Estimates, from a fitted model

Columns: ML-estimated room-temperature resistivity [μΩ-cm]; ML-estimated hardness [GPa]; ML-estimated Debye temperature Θ_D [K]; ML-estimated Young's modulus [gigapascals]
Zr17Se15 is 141 5.0 304 128
Ba1 Cu1 Ge1 is 112 3.05 213 57
B7 Na2 Re2 (space group Fd-3m) is 110 19.4 579 294
SmPtIn2.42Zn1.58 is 26.1 3.24 248 107
Al1 La1 Te1 is 81 3.37 246 79
NdAl1.19Si0.81 (space group I4_1/amd) is 51 4.48 420 139
Zr1.95Nb0.05CS is 40.5 8.7 568 269
Hf2Se2P is 91 4.45 222 80